Approximate values from a learned model for materials that may not exist.

* Fe3ZrSi (P4mm, no. 99), (001) face: an ML model of the study of adsorption in HSE06 (starting from r2SCAN's structures) adsorption energy E_ads of Cl at the HSE06 level -2.37 eV
* Ga4Co3Si4PdRu4 (P4/nmm, no. 129), migration of the ruthenium interstitial, path: the easiest: ML-r2SCAN on a learned potential's paths diffusion barrier 0.97 eV
* Ti10Sn2Sb3Os (I4/mmm, no. 139): ML-r²SCAN formation energy from the elements -0.51 eV per atom
* Ca3HgTi4O12 (P4_22_12, no. 94): ML-r²SCAN estimated band gap 2.40 eV